A fitted model's guesses for materials that may not exist:

Calculations on Mg₆SnAs (space group P4/mmm, No. 123) with ML-DFT-r2SCAN yield an interband contribution to ε_2 at 0.75 eV of 19.0.

Calculations on Sc₅Se₅S₂ (space group C2/m, No. 12) with ML-DFT-r2SCAN yield an interband contribution to ε_2 at 0.75 eV of 6.1.

With ML-DFT-r2SCAN, we obtain for BaSr₄Ag (space group F-43m, No. 216) an interband contribution to ε_2 at 0.75 eV of 40.8.

Calculations on Cu₃Te₂Se₄ (space group C2/m, No. 12) with ML-r2SCAN+rVV10 yield an interband contribution to ε_2 at 0.75 eV of 31.4.

Calculations on Mg₄Sn₃ (space group P6/mmm, No. 191) with ML-DFT-r2SCAN yield an interband contribution to ε_2 at 0.75 eV of 56.

With ML-DFT-r2SCAN, we obtain for Ca6PdSn5 (space group Cmmm) an interband contribution to ε_2 at 0.75 eV of 39.9.

With ML-DFT-r2SCAN, we obtain for SrCo5Ag3Mo2W (space group I4/mmm) an interband contribution to ε_2 at 0.75 eV of 42.3.

Calculations on BaNi₅In₂ (space group Immm, No. 71) with ML-DFT-r2SCAN yield an interband contribution to ε_2 at 0.75 eV of 53.

With ML-r2SCAN+rVV10, we obtain for Th5GeSb4 (space group I4/m) an interband contribution to ε_2 at 0.75 eV of 5.6.

Calculations on Pd₅RuGa₆ (space group Cmmm, No. 65) with ML-DFT-r2SCAN yield an interband contribution to ε_2 at 0.75 eV of 34.9.

Calculations on Ca₃Zn₄Sn₄ (space group C2, No. 5) with ML-DFT-r2SCAN yield an interband contribution to ε_2 at 0.75 eV of 18.2.

Calculations on Ca₃Zn₂Ni (space group C2, No. 5) with ML-DFT-r2SCAN yield an interband contribution to ε_2 at 0.75 eV of 50.0.

Calculations on Ni5GaSi (space group P4/mmm) with ML-DFT-r2SCAN yield an interband contribution to ε_2 at 0.75 eV of 57.

With ML-DFT-r2SCAN, we obtain for Ta₃B (space group Pmmm, No. 47) an interband contribution to ε_2 at 0.75 eV of 42.9.

Calculations on V₂Co₃Pt₄ (space group C2/m, No. 12) with ML-DFT-r2SCAN yield an interband contribution to ε_2 at 0.75 eV of 60.

With ML-r2SCAN+rVV10, we obtain for Mg₂Mn₅Ni₅As₈ (space group I4₁md, No. 109) an interband contribution to ε_2 at 0.75 eV of 34.7.